Estimates for ideal, clean interfaces

- cubic Fe₃O₄(111)/bcc Na(110) stack: ML-estimated r2SCAN+rVV10 work of separation (WoS) 1.76 J/m2